Im-3m Nb(111) on C2/m HgCdO2(100) by ML-r2SCAN+rVV10 (remark: this method failed a lab check) → work of separation W_sep 4.3 J/m^2
P-3m1 Ta2C(01-11) on R-3 MgPSe3(0001) by ML-r2SCAN+rVV10 (remark: this method failed a lab check) → work of separation W_sep 1.6 J/m^2
RuAl(100) (Pm3̄m) with a Pd(111) (Fm3̄m) overlayer, coincidence cell 2 by ML-r2SCAN+rVV10 (remark: this method failed a lab check) → work of separation W_sep 4.9 J/m^2
CuCrO₂(11̄02) (R3̄m) with an In(110) (I4/mmm) overlayer by ML-r2SCAN+rVV10 (remark: this method failed a lab check) → work of separation W_sep 0.9 J/m^2
Ia-3d Y3Al5O12(110) on I-42d CdSiAs2(110) by ML-r2SCAN+rVV10 (remark: this method failed a lab check) → work of separation W_sep 1.4 J/m^2
Fm-3m HfN(100) on Pnma SnS(100) by ML-r2SCAN+rVV10 (remark: this method failed a lab check) → work of separation W_sep 1.1 J/m^2
P-4m2 AlInAs2(112) [zincblende (110)] on Fm-3m Li2Se(110), fit 3 by ML-r2SCAN+rVV10 (remark: this method failed a lab check) → work of separation W_sep 1.2 J/m^2
R-3m BaGeF6(11-20) on F-43m ZnS(110) by ML-r2SCAN+rVV10 (remark: this method failed a lab check) → work of separation W_sep 0.3 J/m^2
SrSnO₃(001) (Pnma) with a RuB₂(100) (Pmmn) overlayer by ML-r2SCAN+rVV10 (remark: this method failed a lab check) → work of separation W_sep 2.8 J/m^2
NbIr₃(110) (Pm3̄m) with a NbN(101̄0) (P6̄m2) overlayer by ML-r2SCAN+rVV10 (remark: this method failed a lab check) → work of separation W_sep 3.4 J/m^2
Ta(110) (Im3̄m) with a VN(100) (Fm3̄m) overlayer, coincidence cell 2 by ML-r2SCAN+rVV10 (remark: this method failed a lab check) → work of separation W_sep 3.5 J/m^2
PdSe(001) (P4₂/mbc) with a HoRh(110) (Pm3̄m) overlayer by ML-r2SCAN+rVV10 (remark: this method failed a lab check) → work of separation W_sep 2.6 J/m^2
ZrO₂(111) (Fm3̄m) with a SrAgP(101̄2) (P6₃/mmc) overlayer by ML-r2SCAN+rVV10 (remark: this method failed a lab check) → work of separation W_sep 0.8 J/m^2
Al(111) (Fm3̄m) with a SrZn₂As₂(101̄1) (P3̄m1) overlayer by ML-r2SCAN+rVV10 (remark: this method failed a lab check) → work of separation W_sep 0.9 J/m^2
Sr₂Nb₂O₇(010) (Cmc2₁) with a ZnSe(110) (F4̄3m) overlayer, coincidence cell 2 by ML-r2SCAN+rVV10 (remark: this method failed a lab check) → work of separation W_sep 0.6 J/m^2
Fm-3m CaO(100) on Pa-3 MgSe2(100) by ML-r2SCAN+rVV10 (remark: this method failed a lab check) → work of separation W_sep 0.4 J/m^2
PtS(101) (P4₂/mmc) with an InSbS₃(001) (Pnma) overlayer by ML-r2SCAN+rVV10 (remark: this method failed a lab check) → work of separation W_sep 0.6 J/m^2
TiN(100) (Fm3̄m) with a Ta₄AlC₃(0001) (P6₃/mmc) overlayer by ML-r2SCAN+rVV10 (remark: this method failed a lab check) → work of separation W_sep 2.7 J/m^2
P42/mmc PtS(101) on P21/m ZrSe3(001) by ML-r2SCAN+rVV10 (remark: this method failed a lab check) → work of separation W_sep 0.5 J/m^2
Cu(111) (Fm3̄m) with a TiS₂(0001) (P3̄m1) overlayer, coincidence cell 4 by ML-r2SCAN+rVV10 (remark: this method failed a lab check) → work of separation W_sep 1.4 J/m^2
Pmc21 InGaN2(010) [wurtzite (10-10)] on P4/mmm K2PtCl4(001) by ML-r2SCAN+rVV10 (remark: this method failed a lab check) → work of separation W_sep 0.4 J/m^2
BaCu₄S₃(011) (Cmcm) with a LiBr(100) (Fm3̄m) overlayer by ML-r2SCAN+rVV10 (remark: this method failed a lab check) → work of separation W_sep 0.4 J/m^2
MgSe(100) (Fm3̄m) with a Nb₂O₅(111) (C2/c) overlayer by ML-r2SCAN+rVV10 (remark: this method failed a lab check) → work of separation W_sep 0.7 J/m^2
CrSb(0001) (P6₃/mmc) with a Cu₂GeS₃(010) (Cc) overlayer by ML-r2SCAN+rVV10 (remark: this method failed a lab check) → work of separation W_sep 2.1 J/m^2